At the ML-r²SCAN+rVV10 with HSE06 band edges level, Pn-3m Ag2O(100) on Pbam Pb3O4(100) shows a valence-band offset (Ag₂O minus Pb₃O₄) of 0.51 eV.

At the ML-HSE06 hybrid DFT level, lithium manganese oxide (Li₄Mn₅O₁₂) in I4̄, tetragonal shows a predicted energy gap of 3.29 eV.

At the ML-r2SCAN meta-GGA level, the (114) facet of strontium rhodium silicide (SrRh₂Si₂) in I4/mmm, tetragonal shows a γ_surf of 1.35 J m-2.

At the ML-r2SCAN meta-GGA level, Mn in dilute solid solution in β-W shows a heat of solution with respect to the pure elemental solute of 0.48 eV.

At the ML-r2SCAN meta-GGA level, GeAs₂Te₂Se₂ in R3̄m, rhombohedral shows a G-modulus of 23.0 GPa.

According to ML-r²SCAN+rVV10, GeSeS (110) in I4₁/a, tetragonal has a γ_surf of 0.25 J m-2.

At the ML-r²SCAN+U level, barium cobalt niobium oxide (Ba₂CoNbO₆) in Fm3̄m, cubic (at 300 kelvin) shows a lattice thermal conductivity κl in the absence of isotopic disorder of 10.7 W/(m K).

According to ML-r2SCAN meta-GGA, the La-Cu-Sn-Pt compound La₃Cu₅Sn₃Pt₁₀ in I4₁/a, tetragonal has a G-modulus of 40.6 GPa.

At the ML-r2SCAN meta-GGA level, Sb₂Si₃S₆ in P1̄, triclinic shows a predicted energy gap of 1.24 eV.

At the ML-GGA-PBEsol level, the Sr-In-Ga compound Sr₃In₃Ga in C2/m, monoclinic shows a G-modulus of 20.0 GPa.

According to ML-r²SCAN+rVV10, KGaAl₂SnP₄ in R3m, rhombohedral has a G-modulus of 37.3 GPa.

According to ML-r²SCAN+U, CsCr(TeS₃)₂ in R3, rhombohedral has a predicted energy gap of 1.39 eV.

At the ML-r2SCAN meta-GGA level, strontium copper zinc germanide (Sr₂CuZn₃Ge₄) in P4̄m2, tetragonal shows a free-carrier plasma frequency of 4.78 eV.

At the ML-r²SCAN+rVV10 with HSE06 band edges level, Au(001) on Li2SiO3(100) (lithium metasilicate structure) shows a φBn of 4.26 eV.

At the ML model of a dielectric-dependent hybrid with spin–orbit coupling level, β-Al0.5In0.5GaO3/β-AlIn0.5Ga0.5O3 on β-AlIn0.5Ga0.5O3(−201) (remark: this method failed a lab check) shows a conduction-band offset (β-AlIn₀.₅Ga₀.₅O₃ minus β-Al₀.₅In₀.₅GaO₃) of 0.18 eV.

According to ML-r2SCAN meta-GGA, KBe₄SbO₇ (112̄0) in P6₃mc, hexagonal (from the bulk band edges) has an IP of 7.54 eV.

At the ML-r²SCAN with HSE06's shift level, glassy Ge₀.₃₉Se₀.₃₂P₀.₂₉ (remark: a learned potential made the glass; this method failed a lab check) shows a predicted optical band gap Eg from the Tauc plot of 0.71 eV.

At the ML-HSE06 hybrid DFT level, glassy silicon yttrium titanium oxynitride (Y/(Si+Y+Ti) = 0.27, Ti/(Si+Y+Ti) = 0.05, N/(N+O) = 0.15) (remark: a learned potential made the glass) shows a predicted Eg including tail states of 4.06 eV.

According to ML-r2SCAN meta-GGA, Fe₂PoO₄ in I4̄, tetragonal has a predicted energy gap of 0.04 eV.

At the ML-r²SCAN+U level, SrOF in Ama2, orthorhombic shows an effective mass of holes of 3.7 m₀.

According to ML-HSE06 hybrid DFT, a missing H atom in BaB₁₂H₁₂ in Cc, monoclinic (remark: further charges may be stable) has a (+/0) thermodynamic transition level above the valence band edge of 2.61 eV.

At the ML-r2SCAN meta-GGA level, the Ta-Mo compound Ta₈Mo in I4/mmm, tetragonal (remark: without LO-TO splitting) shows a highest phonon wavenumber at q = 0 (without LO–TO splitting) of 189 cm⁻¹.

According to an ML model of the study of a defect (r²SCAN, against HSE06's band edges), Ba at the Ru position in Ru₂SeS₃ in P2₁, monoclinic (remark: further charges may be stable) has an E_form (mid-gap Fermi level, growth conditions favoring the defect) of 5.25 eV.

At the ML-r²SCAN+rVV10 level, amorphous Si56Ti19Ba17B8 oxide (remark: a learned potential made the glass) shows a Young's modulus of 57 GPa.

At the ML-HSE06 with spin-orbit coupling where it matters, averaged at 300 K, over all directions level, AgGa₃As₂S₂ in Cmm2, orthorhombic shows an average effective mass of holes with the HSE06 hybrid functional of 0.54 m₀.

According to ML-HSE06 hybrid DFT, PdGa2Se4 in Pnnm has an ε∞ of 7.77.

At the ML-r2SCAN meta-GGA level, the (101̄4) facet of nickel aluminum germanide (NiAl₃Ge₃) in P3̄m1, trigonal shows a vacuum work function of 4.48 eV.

According to ML-r²SCAN+U, ZrTi₃Po₄O₁₆ in P2, monoclinic has a predicted energy gap of 2.90 eV.

At the ML-r²SCAN+rVV10 with HSE06 band edges level, the Ti₆O(0001)/Tm₂O₂S(0001) contact (remark: this method failed a lab check; 4f levels left out) shows a φBn of 0.77 eV.

According to ML-r2SCAN meta-GGA, the Hf-Pd-Cu-Zn compound Hf₂Pd₃CuZn₂ in P4mm, tetragonal has a free-carrier plasma frequency of 4.27 eV.

According to ML-r²SCAN with hybrid band edges, amorphous Sn0.6Si0.4O2 on monolayer WS2 (remark: a learned potential made the glass; this method failed a lab check) has a CBO (Sn₀.₆Si₀.₄O₂ minus WS₂) of -0.81 eV.

According to ML-r²SCAN+rVV10, TbMg(110)/BaZnOS(011), coincidence cell 2 (remark: this method failed a lab check) has a work of separation W_sep of 1.60 J m-2.